Neural-network predictions for materials that may not exist.

[ML-r²SCAN with hybrid band edges] 4H-SiC/a-Al0.5P0.5O1.22N0.52 interface (remark: a learned potential made the glass; this method failed a lab check): conduction band offset (Al0.5P0.5O1.22N0.52 relative to 4H-SiC) = 2.28 eV
[ML-r²SCAN with hybrid band edges] amorphous Pr0.6Y0.4O1.5 on Si (remark: a learned potential made the glass; this method failed a lab check; 4f levels left out): conduction band offset (Pr0.6Y0.4O1.5 relative to Si) = 1.66 eV